LiBeP [P4/nmm], (101) surface, from the bulk band edges
functional: ML-HSE06
ionization potential: 3.9 eV

bilayer CoPb2O2Br2
functional: ML-r²SCAN+rVV10
remark: this method failed a lab check
W_sep: 0.31 J/m2

(100) Sr4Pb2Ga3Ta3O18 surface [Imm2]
functional: ML-r²SCAN
ionization potential: 6.2 eV

Fe4TaN3 [P6_3/mmc]
functional: ML-r²SCAN
remark: without LO-TO splitting
highest phonon wavenumber at q = 0 (without LO–TO splitting): 654 cm⁻¹